Estimates for ideal, clean interfaces

ZrPtGe(100)/nickel monoaluminide (110) interface by estimated r2SCAN+rVV10 → ideal work of separation 3.2 J m-2
P63/mmc Zr2InN(0001) on Pm-3m HfIr3(100) by estimated r2SCAN+rVV10 → ideal work of separation 6.5 J m-2
potassium hexachlorostannate (100)/barium trisulfide (001) interface by estimated r2SCAN+rVV10 → ideal work of separation 0.3 J m-2
CoGa(110)/tantalum iridium telluride (001) interface by estimated r2SCAN+rVV10 → ideal work of separation 0.7 J m-2
Im-3m Fe(100) on P63/mmc ScTe(10-13) by estimated r2SCAN+rVV10 → ideal work of separation 2.9 J m-2
Fm-3m TiC(100) on Pnma ScAlO3(001) by estimated r2SCAN+rVV10 (remark: this method failed a lab check: work of separation) → ideal work of separation 1 J m-2
thorium monoselenide (100)/lead zirconate (001) interface by estimated r2SCAN+rVV10 (remark: this method failed a lab check: work of separation) → ideal work of separation 1.8 J m-2
Cr(110) on MoB2(01−12) (rhombohedral MoB2 structure) by estimated r2SCAN+rVV10 (remark: this method has passed no lab check, and failed one on pairs that react) → ideal work of separation 4.1 J m-2
P-3m1 PtSe2(0001) on P6/mmm YGa2(0001) by estimated r2SCAN+rVV10 → ideal work of separation 2.1 J m-2
tantalum(100)/barium triselenide (001) interface by estimated r2SCAN+rVV10 (remark: this method failed a lab check: work of separation) → ideal work of separation 3.4 J m-2
P-6m2 MoC(10-10) on Fd-3m SrPd2(100) by estimated r2SCAN+rVV10 → ideal work of separation 3.4 J m-2
lead sulfide (111)/barium orthoplumbate (001) interface by estimated r2SCAN+rVV10 → ideal work of separation 0.6 J m-2
AlTi4N3(0001)/VIr3(111) interface by estimated r2SCAN+rVV10 → ideal work of separation 5.8 J m-2
tungsten disilicide (001)/gallium(111) interface by estimated r2SCAN+rVV10 → ideal work of separation 2.1 J m-2
scandium monogermanide (001)/calcium carbonate (10-14) interface by estimated r2SCAN+rVV10 (remark: this method failed a lab check: work of separation) → ideal work of separation 1.2 J m-2
strontium(111) on lithium niobate (11−20) by estimated r2SCAN+rVV10 (remark: this method failed a lab check: a work of adhesion's change between two substrates) → ideal work of separation 1.5 J m-2